Compound, Symmetry, System, Method, Ionization energy [eV]
Cd2SrCl6, P-31m, "(10-11) facet, from the bulk band edges", ML-HSE06 hybrid DFT, 8.71
NaCa2ClO6, P21/c, "(010) surface, from the bulk band edges", ML-r2SCAN meta-GGA, 6.46
Sr3Sb3Rh4I3O12, Amm2, "(001) facet, from the bulk band edges", ML-HSE06 hybrid DFT, 5.54
Si2CO6, Imma, "(011) facet, from the bulk band edges", ML-r2SCAN meta-GGA, 9.18
W2YGdN6, P-1, "(1-21) facet, from the bulk band edges", ML-HSE06 hybrid DFT, 6.25
ordered SrTe0.8S0.2, I4/mmm, "(001) facet, from the bulk band edges", ML-HSE06 hybrid DFT, 4.82
orthorhombic Cu2BaSe2, -, "(100) facet, from the bulk band edges", ML-HSE06 hybrid DFT, 3.81
TaCdGdSrO6, Pc, "(010) facet, from the bulk band edges", ML-HSE06 hybrid DFT, 7.23
V3TaO10, P-4m2, "(001) facet, from the bulk band edges", ML-r2SCAN+rVV10, 7.69
MgCu3O4, Cmmm, "(111) surface, from the bulk band edges", ML-r2SCAN meta-GGA, 4.89
C34H31NO2, P1, "(110) facet, from the bulk band edges", ML-r2SCAN+U, 5.41
ordered Al0.6In0.4Sb0.2As0.8, C2/m, "(001) facet, from the bulk band edges", ML-HSE06 hybrid DFT, 4.91
InAgSe2, I-42d, "(101) facet, from the bulk band edges", ML-HSE06 hybrid DFT, 5.99
InS, P63/mmc, "(0001) surface, from the bulk band edges", ML-HSE06 hybrid DFT, 6.23
Na2S5, P212121, "(011) facet, from the bulk band edges", ML-HSE06 hybrid DFT, 5.34
SrBe2Sb2, P-3m1, "(0001) surface, from the bulk band edges", ML-HSE06 hybrid DFT, 4.60
C26H32B2N2P2, P-1, "(10-2) facet, from the bulk band edges", ML-r2SCAN+rVV10, 5.31
BiI3, R-3, "(10-17) surface, from the bulk band edges", ML-r2SCAN+rVV10, 6.52
Sr8Ca6MnGeO16, P21/c, "(11-2) surface, from the bulk band edges", ML-HSE06 hybrid DFT, 3.00
Aurivillius-phase Nb2Bi2SrO9, Cmc21, "(110) facet, from the bulk band edges", ML-r2SCAN meta-GGA, 6.78
ZnGeS3, Cm, "(11-2) facet, from the bulk band edges", ML-HSE06 hybrid DFT, 6.62
IrIn6O12, Pmc21, "(110) facet, from the bulk band edges", ML-HSE06 hybrid DFT, 6.91
CrCuGeS4, Imma, "(100) facet, from the bulk band edges", ML-r2SCAN meta-GGA, 5.65
Fe2Si2O7, P21/c, "(10-2) facet, from the bulk band edges", ML-HSE06 hybrid DFT, 9.09